Neural-network predictions for known or invented materials:

ML-r²SCAN+rVV10 with HSE06 band edges predicts that I4mm Pb2ZrTiO6(110) [perovskite (100)] on P-4m2 Si3Ge(110) [diamond structure (100)] has a VBO (Pb2ZrTiO6 relative to Si3Ge) of -2.48 eV.
ML-r²SCAN+rVV10 predicts that C12H8CuMo3N4O11 (P-1) has a K_0 of 29.3 GPa.
ML-DFT-r2SCAN gives GaMg3N3 (C2/m) a valence-band hole effective mass of 1.49 m₀.
ML-DFT-r2SCAN gives La6Ni2Pd7Pt3 (P-3) a shear modulus of 27.2 GPa.
ML-r²SCAN+rVV10 with HSE06 band edges gives P63/m Si3N4(0001) on Fm-3m BaO(100) a VBO (Si3N4 relative to BaO) of 1.03 eV.
ML-DFT-HSE06 predicts that B2Cu3O6 (P63/mcm) has an estimated bandgap energy of 2.98 eV.
ML-r²SCAN+rVV10 gives C12H24INaO6 (R-3) a shear modulus of 5.7 GPa.
ML-DFT-r2SCAN predicts that CuGdO3Sn (Ama2) has a valence-band hole effective mass of 1.70 m₀.
ML-DFT-r2SCAN predicts that the (111) GdPdZr2 surface (Cmcm) has a workfunction of 3.45 eV.
ML-r²SCAN+rVV10 gives the Al (111)–TiSi (001) interface (remark: this method failed a lab check) an ideal work of separation (W_sep) of 2.29 J/m2.
ML-r²SCAN and r²SCAN+rVV10 gives C9H8N4 (Fmm2) an ε_∞ of 2.91.
ML-DFT-r2SCAN gives the (10-11) InN surface (P63mc) an ionization energy of 5.10 eV.